a-Zr16.4La9.8Ti5.9Si2.8O65 was studied in ML-r2SCAN (remark: a learned potential made the glass), where its static dielectric constant equals 22.4.

a (02-21)-oriented Al2Ti surface [R-3m, rhombohedral] was studied in ML-r2SCAN, where its surface energy equals 1.62 J/m2.

Within ML-r2SCAN+rVV10 with HSE06 band edges, the TiN(001)/rock salt-structured BaO(110) interface is found to have an electron barrier of -0.05 eV.

CoNiLiF6 [P4_2nm, tetragonal] was studied in ML-r2SCAN+U, where its mean electron mass equals 30 m_e.

AlAg2BSe4 [I-4, tetragonal] was studied in ML-r2SCAN+rVV10, where its energy of formation equals -0.39 eV/atom.

Within ML-HSE06, a missing silicon atom (VSi) in Ba3Si2O7 [P6_3/mmc, hexagonal] (remark: further charges may be stable) is found to have a transition level above valence band (+1/0) of 1.34 eV.

amorphous Si0.8In0.2O1.9 on SiGe3 was studied in ML-r2SCAN with hybrid band edges (remark: a learned potential made the glass; this method failed a lab check), where its electron barrier equals 2.03 eV.

ordered Ba0.125Sr0.875Ta4O11 [P312, trigonal] was studied in ML-r2SCAN, where its energy of formation equals -3.20 eV/atom.

Within ML-r2SCAN with HSE06 band edges, the oxygen self-interstitial (O_i) in HfCu4O4 [I4_1/a, tetragonal] (under the most favorable growth conditions for the defect) (remark: further charges may be stable) is found to have a formation energy with Fermi level in mid gap of 0.80 eV.

The (001) surface of CaCdTe2 [P2/m] (from the bulk band edges) was studied in ML-r2SCAN+rVV10, where its ionization energy equals 5.52 eV.

Within ML-r2SCAN on a learned potential's paths, Va_La migration in V4La3SrO16 [P-4m2, tetragonal] (path: the easiest) is found to have a migration barrier of 2.12 eV.

Within ML-r2SCAN+rVV10, a-Ge24.1Ba6.6Al5.8O63.5 (remark: a learned potential made the glass) is found to have a density of 4.24 g/cm³.

MnTiC [R-3m, rhombohedral] was studied in ML-r2SCAN, where its plasma frequency equals 2.39 eV.

Within ML-r2SCAN on a learned potential's paths, v_O migration in Bi3Ag8Cu10Tl6O26 [Pmm2, orthorhombic] (path: the easiest) is found to have a migration barrier of 0.79 eV.

the Mo2B/CdSe(0001) contact was studied in ML-r2SCAN with HSE06 band edges (remark: this method failed a lab check), where its electron barrier equals -0.44 eV.

Within ML-r2SCAN, a (010)-oriented NbInO4 surface [P2/c, monoclinic] is found to have an ionization energy of 7.26 eV.

Magnesium replacing aluminum (MgAl) in Al4BaO7 [Pmn2_1, orthorhombic] (under the most favorable growth conditions for the defect) was studied in ML-r2SCAN with HSE06 band edges (remark: further charges may be stable), where its formation energy with Fermi level in mid gap equals 0.77 eV.

Within ML-r2SCAN on a learned potential's paths, diffusion of interstitial antimony in CoYSb [P6_3/mmc, hexagonal] (path: the easiest) is found to have a migration barrier of 0.80 eV.

Within ML-HSE06, Zr8BaGe7O32 [I-4, tetragonal] is found to have a predicted band gap of 4.66 eV.

Within ML-r2SCAN+rVV10 with HSE06 band edges, the Zn(10-10)/single-layer GeSe contact (remark: this method failed a lab check) is found to have an electron barrier of 0.85 eV.

the GaAs1−xSbx (x = 0.3125)–GaP heterointerface, pseudomorphic on GaAs(110) was studied in ML-HSE06 + SOC (remark: this method failed a lab check), where its electron barrier from the first layer into the second equals 0.06 eV.

Within ML-r2SCAN+rVV10, a (131)-oriented V4Ba9Si2As12 surface [C2/c, monoclinic] (from the bulk band edges) is found to have an ionization energy of 3.21 eV.

Within ML-r2SCAN+rVV10, Pb2OClF(001) on a CaF2(110) substrate, lattice match 2 (remark: this method failed a lab check) is found to have a work of separation of 0.48 J/m².

O on N's site in BaZrN2 [P4/nmm] was studied in ML-r2SCAN with HSE06 band edges (remark: further charges may be stable), where its transition level above valence band (+1/0) equals 2.08 eV.

Within ML-r2SCAN+rVV10, C16H22Cl6F2N2Bi [P-1] is found to have a predicted band gap of 2.97 eV.

AuMgAgSiSe4 [Amm2, orthorhombic] was studied in ML-r2SCAN, where its predicted band gap equals 1.25 eV.

a (21-34)-oriented Fe12InSc3O24 surface [R-3, rhombohedral] (from the bulk band edges) was studied in ML-HSE06, where its ionization energy equals 6.85 eV.

amorphous Ge18As12Ga70 was studied in ML-r2SCAN+D3 (remark: a learned potential made the glass), where its predicted gap without tail states equals 1.62 eV.

the Zn(10-10)/single-layer SnS contact was studied in ML-r2SCAN+rVV10 with HSE06 band edges (remark: this method failed a lab check), where its electron barrier equals 0.94 eV.

Within an ML model of a dielectric-dependent hybrid + SOC, the NaSbO3–BaxPb1−xHfO3 (x = 0.5) heterointerface, pseudomorphic on KTaO3(001) (remark: this method failed a lab check) is found to have an electron barrier from the first layer into the second of 2.20 eV.

Within ML-r2SCAN+rVV10 with HSE06 band edges, InAs(110) covered by CsICl2(10-11) is found to have a valence offset (film less substrate) of -1.40 eV.

a (100)-oriented Cu2BaGe surface [Pmmn, orthorhombic] was studied in ML-r2SCAN, where its work function equals 2.97 eV.